Estimates, from a fitted model

# ML-estimated work function φ [electron volts]
Cs4CdSnBr10 4.72
Si4Co3 4.87
La$_{0.21}$Ba$_{0.79}$Si$_{6}$ 3.78
CrCu0.41Ag0.59TeF 4.76
TaC2 4.57
HfGa6 4.29
BaInSeF 3.83
WIr$_{8}$ 5.34
NbPS$_{4}$ 5.16
trigonal Nb$_{0.24}$Ti$_{0.76}$Se$_{2}$ [P$\bar{3}$m1, no. 164] 5.52
KGe$_{6}$ 3.52
La$_{0.9}$Y$_{0.1}$ 3.21
K$_{2.61}$As$_{0.1}$Se$_{0.39}$ 2.36
Ag$_{2}$BGaS$_{3.8}$Se$_{0.2}$ 5.45
Rb$_{2}$PtC$_{4}$N$_{4}$Cl$_{2}$ 4.69
Ag$_{2}$CdSnSe$_{4}$ 5.17